Surrogate-model predictions

C on Ga's site next to interstitial Na in wurtzite GaN (space group P63mc) was studied in surrogate HSE, where its complex binding energy for Fermi energy at the valence band edge (energy cost of separating the pair) equals 0.08 eV. Within ML-predicted r²SCAN, germanium hopping between interstitial positions in InP (space group F$\bar{4}$3m) (zinc-blende, charge state 0) is found to have a migration barrier of 0.85 eV. Within ML-HSE, the tin-potassium pair (Sn$_{\mathrm{Ge}}$–K$_{\mathrm{i}}$) in zinc blende GeSi (space group F$\bar{4}$3m) (long-range-ordered alloy) is found to have a complex binding energy for neutral pair from neutral constituents (energy cost of separating the pair) of 0.11 eV. Carbon-vacancy-assisted migration of carbon-site fluorine in CSi (space group F$\bar{4}$3m) (3C, charge state +1) was studied in ML-estimated r²SCAN, where its migration barrier equals 4.29 eV. Within ML-estimated HSE, the silver-sulfur pair (Ag$_{\mathrm{Hf}}$–S$_{\mathrm{O}}$) in monoclinic HfO$_2$ (space group P2$_1$/c) is found to have a complex binding energy for Ag$_{\mathrm{Hf}}^{3-}$ + S$_{\mathrm{O}}^{2+}$ → (Ag$_{\mathrm{Hf}}$–S$_{\mathrm{O}}$)$^{-}$ (energy cost of separating the pair) of 2.84 eV. Within ML-HSE, the aluminum-selenium pair (Al$_{\mathrm{O}}$–Se$_{\mathrm{O}}$) in θ-Al$_2$O$_3$ (space group C2/m) (remark: shallow levels aren't counted) is found to have a transition level (5+/3+) above E$_v$ of 1.89 eV. Interstitial H next to interstitial vanadium (V, which isn't a vacancy) in diamond-cubic Ge (space group Fd-3m) was studied in surrogate HSE (remark: shallow levels aren't counted), where its donor level (+/0) above E$_v$ equals 0.43 eV. Within estimated HSE, the calcium-tungsten pair (Ca$_{\mathrm{Al}}$–W$_{\mathrm{Al}}$) in 2H-AlN is found to have a complex binding energy for Fermi energy at the conduction band edge (energy cost of separating the pair) of -0.4 eV. P on Si's site next to Sc on Si's site in alpha-quartz SiO2 (space group P3221) was studied in surrogate HSE (remark: shallow levels aren't counted), where its donor ionization energy (+/0) equals 7.21 eV. Within ML-HSE, the lithium-phosphorus pair (Li$_{\mathrm{Zn}}$–P$_{\mathrm{Te}}$) in TeZn (space group F$\bar{4}$3m) (remark: shallow levels aren't counted) is found to have a double acceptor level (−/2−) above E$_v$ of 0.2 eV. Within ML-predicted HSE, the fluorine-chromium pair (F$_{\mathrm{O}}$–Cr$_{\mathrm{i}}$) in monoclinic O$_2$Zr is found to have a complex binding energy for F$_{\mathrm{O}}^{+}$ + Cr$_{\mathrm{i}}^{0}$ → (F$_{\mathrm{O}}$–Cr$_{\mathrm{i}}$)$^{+}$ (energy cost of separating the pair) of 0.1 eV. Within ML-estimated r²SCAN, titanium-vacancy-assisted migration of titanium-site tantalum in O$_2$Ti (space group I4$_1$/amd) (anatase, charge state -3) is found to have a migration barrier of 2.85 eV. Tantalum hopping between interstitial positions in GaP (space group F$\bar{4}$3m) (zinc-blende, charge state +3) was studied in estimated r²SCAN, where its migration barrier equals 1.73 eV. Within ML-HSE, the lithium-phosphorus pair (Li$_{\mathrm{Ga}}$–P$_{\mathrm{As}}$) in cubic AsGa (remark: shallow levels aren't counted) is found to have a double acceptor level (−/2−) above E$_v$ of 0.43 eV. Se on O's site next to Ti on Hf's site in HfZrO4 (space group Pc) (an ordered alloy) was studied in ML-estimated HSE, where its complex binding energy for Se$_{\mathrm{O}}^{4+}$ + Ti$_{\mathrm{Hf}}^{0}$ → (Se$_{\mathrm{O}}$–Ti$_{\mathrm{Hf}}$)$^{4+}$ (energy cost of separating the pair) equals 1.39 eV. Within surrogate HSE, the boron-phosphorus pair (B$_{\mathrm{Ge}}$–P$_{\mathrm{Ge}}$) in hexagonal GeO$_2$ (remark: shallow levels aren't counted) is found to have a donor level (+/0) above E$_v$ of 1.01 eV. Within ML-predicted HSE, a vacancy of Si next to interstitial Ni in diamond cubic Si (space group Fd-3m) (remark: shallow levels aren't counted) is found to have a donor level (+/0) above E$_v$ of 0.11 eV. Within estimated HSE, the beryllium-titanium pair (Be$_{\mathrm{Zn}}$–Ti$_{\mathrm{Zn}}$) in zinc blende SeZn (space group F$\bar{4}$3m) (remark: shallow levels aren't counted) is found to have a donor level (+/0) above E$_v$ of 1.61 eV. Within ML-HSE, the barium-chlorine pair (Ba$_{\mathrm{Cu}}$–Cl$_{\mathrm{i}}$) in Cu$_2$O (space group Pn$\bar{3}$m) is found to have a complex binding energy for Ba$_{\mathrm{Cu}}^{+}$ + Cl$_{\mathrm{i}}^{0}$ → (Ba$_{\mathrm{Cu}}$–Cl$_{\mathrm{i}}$)$^{+}$ (energy cost of separating the pair) of 0.32 eV. Within ML-predicted HSE, the silicon-chromium pair (Si$_{\mathrm{O}}$–Cr$_{\mathrm{i}}$) in β-Ga$_2$O$_3$ (space group C2/m) (remark: shallow levels aren't counted) is found to have an acceptor ionization energy (0/−) of 4.01 eV. Within ML-estimated r²SCAN, palladium hopping between interstitial positions in CaF$_2$ (space group Fm$\bar{3}$m) (fluorite-type, charge state 0) is found to have a migration barrier of 0.72 eV. Within ML-estimated HSE, N on O's site next to Sb on In's site in InGaZnO4 (space group P2/m) (an ordered alloy) is found to have a complex binding energy for N$_{\mathrm{O}}^{4+}$ + Sb$_{\mathrm{In}}^{2+}$ → (N$_{\mathrm{O}}$–Sb$_{\mathrm{In}}$)$^{6+}$ (energy cost of separating the pair) of -2.09 eV.